Machine-learning estimates, not calculations

crystal	theory	remark	result
Cr3C2(001)/Zr3O(10-11) interface	ML-r2SCAN+rVV10	-	work per unit area to separate the interface into two free surfaces 3.91 J m-2
Ti3Se4(10-10)/ScNi2(100) interface	ML-r2SCAN+rVV10	-	work per unit area to separate the interface into two free surfaces 2.23 J m-2
ZrH2(101)/YPt3(110) interface	ML-r2SCAN+rVV10	-	work per unit area to separate the interface into two free surfaces 3.68 J m-2
CaCd2P2(0001)/rhombohedral Al2O3(0001) interface	ML-r2SCAN+rVV10	-	work per unit area to separate the interface into two free surfaces 1.19 J m-2
ZrGe2(010)/Hf3Te2(001) interface	ML-r2SCAN+rVV10	-	work per unit area to separate the interface into two free surfaces 1.4 J m-2
Pnnm InS(100) on F-43m AlAs(110)	ML-r2SCAN+rVV10	-	work per unit area to separate the interface into two free surfaces 0.99 J m-2
KNdTe2(0001)/MgF2(101) interface	ML-r2SCAN+rVV10	-	work per unit area to separate the interface into two free surfaces 0.27 J m-2
AuSn4(010)/MoP(10-10) interface	ML-r2SCAN+rVV10	-	work per unit area to separate the interface into two free surfaces 1.31 J m-2
Pm-3m HoTl(110) on Fd-3m PrPt2(111)	ML-r2SCAN+rVV10	-	work per unit area to separate the interface into two free surfaces 2.8 J m-2
I4/mmm In(101) on I41md NbAs(001)	ML-r2SCAN+rVV10	-	work per unit area to separate the interface into two free surfaces 2.91 J m-2
TaSe3(10-2)/TiSe(10-10) interface	ML-r2SCAN+rVV10	-	work per unit area to separate the interface into two free surfaces 0.9 J m-2
Cu3Au(110)/Pd2B(010) interface	ML-r2SCAN+rVV10	-	work per unit area to separate the interface into two free surfaces 2.93 J m-2
TmMg(100)/YAg(110) interface	ML-r2SCAN+rVV10	-	work per unit area to separate the interface into two free surfaces 2.08 J m-2
ScF3(100)/PbBrF(001) interface	ML-r2SCAN+rVV10	-	work per unit area to separate the interface into two free surfaces 0.4 J m-2
film of Ag(001) on MgSiN2(100) (β-NaFeO2 type)	ML-r2SCAN+rVV10	this method failed its lab check	reversible work per unit area to separate the interface into two free surfaces 1.3 J m-2
TaAs(001)/TaSe3(001) interface	ML-r2SCAN+rVV10	-	work per unit area to separate the interface into two free surfaces 2.47 J m-2